# Properties predicted by machine learning for known or invented materials (not calculations)

Compound  Space group  System  Method  Result
Ge2Hf2Pt  P4/mbm  -  ML-r2SCAN meta-GGA  Young's modulus 183 GPa
Cu7Pd9Sc3Zn11  P3m1  -  ML-r2SCAN meta-GGA  universal anisotropy index 0.99
Y6PaZn3Fe3Ir6  Immm  -  ML-r2SCAN meta-GGA  reflectance (550 nm) 52.3 %
Ba3Bi3Sc  Cmce  Ca-on-Bi substitution  ML-r2SCAN+rVV10, against HSE06's band edges  defect's deepest level, from the nearer band edge 0.442 eV
Cr2MoTi  P4_2/mmc  -  ML-r2SCAN meta-GGA  interband ε2 (5 eV) 11.9
Br2Cl4Sn3  P6_3mc  -  ML-r2SCAN+rVV10 shifted to the HSE06 gap  refractive index at long wavelengths 2.23
Ba12Ca3Sr  P4/mmm  -  ML-r2SCAN meta-GGA  reflectance (633 nm) 64.2 %
AsCa3I3  Pmmm  (001) face, from the bulk band edges  ML-HSE06 hybrid DFT  electron affinity 2.89 eV